Estimates from a network trained on simulations (not calculations).

[ML-r2SCAN+rVV10] Mo3Se3I [R-3], neutral Mo vacancy, Mo-rich: defect formation energy = 2.37 eV
[ML-r2SCAN+rVV10] trigonal Ca2Th4P5 (01-12) [P-3m1, No. 164]: surface energy = 1.00 J/m2
[ML-r2SCAN meta-GGA] amorphous SiO2/HfO2 stack with an oxide layer whose cations are 75% actinium and 25% polonium (remark: a learned potential made the glass; this method failed a lab check; the HfO2 is largely crystalline): threshold shift = -0.877 V
[ML-HSE06 hybrid DFT] rhombohedral La6IrO12 [R-3, No. 148]: predicted band gap = 2.21 eV
[ML-HSE06 hybrid DFT] Cu2B2SeS3 [C2], F on S's site (remark: further charges may be stable): transition level above valence band (+1/0) = 1.74 eV
[ML-r2SCAN+rVV10] Rh(001) in contact with aluminium diboride-structured MgB2(10−11) (remark: this method failed a lab check): work of separation = 4.43 J/m²
[ML-r2SCAN meta-GGA] HfNi3H [Pm-3m], (100) surface: surface energy = 1.73 J/m2
[ML-PBEsol+U] monoclinic KNaS2O4 [C2/m, No. 12] (remark: without LO-TO splitting): top optical phonon = 1102 cm-1
[ML-HSE06 hybrid DFT] melt-quenched amorphous Se-S-Si-Sb (23 at.% S, 19 at.% Si and 17 at.% Sb, balance Se) (remark: a learned potential made the glass): predicted gap without tail states = 2.63 eV
[ML-r2SCAN meta-GGA] cubic Be3P2 [F-43m, No. 216]: electronic permittivity = 9.2
[an ML model of a dielectric-dependent hybrid + SOC] SrSn0.75Ti0.25O3/BaZr0.5Ge0.5O3 on PbZr0.75Sn0.25O3(001) (remark: this method failed a lab check): hole barrier from the first layer into the second = -0.12 eV
[ML-r2SCAN+rVV10] melt-quenched amorphous aluminum lanthanum hafnium oxide (Al0.65La0.18Hf0.17O1.585) (remark: a learned potential made the glass): Young's modulus = 126 GPa
[ML-r2SCAN meta-GGA] orthorhombic Ag5CrF8 [Pcca, No. 54], 300 K: isotopically pure lattice thermal conductivity = 0.74 W/(m K)
[ML-HSE06 + SOC] junction between In0.4375Al0.5Ga0.0625As0.75Sb0.25 and In0.125Al0.25Ga0.625As0.0625P0.0625Sb0.875 on In0.375Al0.625As(001) (remark: this method failed a lab check): hole barrier from the first layer into the second = -0.64 eV
[ML-r2SCAN meta-GGA] tetragonal ZnGaInS4 [I-4, No. 82], 300 K: isotopically pure lattice thermal conductivity = 10.4 W/(m K)
[ML-r2SCAN meta-GGA] cubic Mg3Zr3Zn3Co12Au4 [F-43m, No. 216]: phonon-limited resistivity at 300 K = 40.5 μΩ cm
[ML-r2SCAN+rVV10] orthorhombic Ca4InAs2P4 [Immm, No. 71]: bulk modulus = 57 GPa
[ML-r2SCAN+rVV10] amorphous Bi56Sc25Zr12Hf7 oxynitride with 25% N (remark: a learned potential made the glass): Young's modulus = 77 GPa
[ML-r2SCAN with HSE06 band edges] WIr/GaN(000-1) interface (remark: this method failed a lab check): electron barrier = 1.29 eV
[ML-r2SCAN+rVV10] single-layer GaSe/MoSi2(110): unrelaxed work of separation = 0.56 J/m²
[ML-r2SCAN with HSE06's shift] melt-quenched amorphous Se-In (23 at.% In, balance Se) (remark: a learned potential made the glass; this method failed a lab check): predicted Tauc gap = 1.28 eV
[ML-HSE06 hybrid DFT] triclinic Mg(AsF6)F [P-1, No. 2]: electronic permittivity = 1.95
[ML-HSE06 hybrid DFT] orthorhombic In5As3P4Se3 [Pmm2, No. 25]: predicted band gap = 0.78 eV
[ML-r2SCAN+rVV10] monolayer MoSi2N4 on Ni(111): unrelaxed work of separation = 0.52 J/m²